Estimated by a model fitted to DFT

compound; functional; remark; result
Pmmn Cu3Al(100) on R-3m MgCN2(01-12); ML-estimated r2SCAN+rVV10; this method failed a lab check: work of separation; interface separation energy 0.53 J/m²
P63/mmc Zr3Al3C5(0001) on I41/amd Mo2N(001); ML-estimated r2SCAN+rVV10; -; interface separation energy 3 J/m²
tantalum triselenide (001) covered by chromium monoboride (010); ML-estimated r2SCAN+rVV10; -; interface separation energy 2.19 J/m²
aluminum phosphide (110) covered by YNiSb(110); ML-estimated r2SCAN+rVV10; -; interface separation energy 1.46 J/m²
P4mm BaTiO3(100) on F-43m TiPtGe(100); ML-estimated r2SCAN+rVV10; -; interface separation energy 1.8 J/m²
tetragonal germanium dioxide (110) covered by silver tetrafluoroaurate (101); ML-estimated r2SCAN+rVV10; -; interface separation energy 0.85 J/m²
lanthanum borate (101) covered by molybdenum phosphide (10-10); ML-estimated r2SCAN+rVV10; this method failed a lab check: work of separation; interface separation energy 0.66 J/m²
yttrium monosilicide (111) covered by ThRh3(100); ML-estimated r2SCAN+rVV10; -; interface separation energy 4.03 J/m²
CsS(011) covered by calcium metaniobate (100); ML-estimated r2SCAN+rVV10; -; interface separation energy 0.93 J/m²
molybdenum disilicide (101) covered by hafnium diboride (11-20); ML-estimated r2SCAN+rVV10; -; interface separation energy 3.72 J/m²
Cu(111) on Re-ended ReB2(0001) (rhenium diboride structure); ML-estimated r2SCAN+rVV10; this method has passed no lab check, and failed one on pairs that react; work of interfacial separation per unit area 4.06 J/m²
β-Co(100) covered by dimolybdenum nitride (001); ML-estimated r2SCAN+rVV10; -; interface separation energy 3.73 J/m²
chromium nitride (100) covered by ruthenium aluminide (100); ML-estimated r2SCAN+rVV10; this method failed a lab check: work of separation; interface separation energy 4.35 J/m²
P63/mcm Y5Ge3(0001) on P63/mmc Nb4AlC3(0001); ML-estimated r2SCAN+rVV10; -; interface separation energy 3.31 J/m²
cubic cadmium sulfide (100) covered by tantalum nitride (11-20) (P-62m); ML-estimated r2SCAN+rVV10; this method failed a lab check: work of separation; interface separation energy 0.53 J/m²
barium stannate (100) covered by ScPt3(110); ML-estimated r2SCAN+rVV10; this method failed a lab check: work of separation; interface separation energy 2.36 J/m²
Pm-3m CoAl(110) on R-3m MoB2(10-11); ML-estimated r2SCAN+rVV10; -; interface separation energy 4.59 J/m²
strontium stannate (010) covered by trinickel diselenide (10-11); ML-estimated r2SCAN+rVV10; this method failed a lab check: work of separation; interface separation energy 0.91 J/m²
iron disilicide (110) covered by titanium carbide (100); ML-estimated r2SCAN+rVV10; this method failed a lab check: work of separation; interface separation energy 2.9 J/m²
titanium aluminide (101) bonded to niobium pentoxide (110) (B-type pentoxide structure); ML-estimated r2SCAN+rVV10; this method failed a lab check: a work of adhesion's change between two substrates; work of interfacial separation per unit area 2.18 J/m²
Be(0001) on NaTaO3(120) (orthorhombic perovskite structure); ML-estimated r2SCAN+rVV10; this method failed a lab check: a work of adhesion's change between two substrates; work of interfacial separation per unit area 0.7 J/m²
aluminum(110) covered by scandium antimonide (100); ML-estimated r2SCAN+rVV10; -; interface separation energy 1.09 J/m²
barium(110) bonded to vanadium disilicide (0001) (C40 structure); ML-estimated r2SCAN+rVV10; this method has passed no lab check, and failed one on pairs that react; work of interfacial separation per unit area 1.82 J/m²
palladium silicide (0001) covered by YPd3(111); ML-estimated r2SCAN+rVV10; -; interface separation energy 3.03 J/m²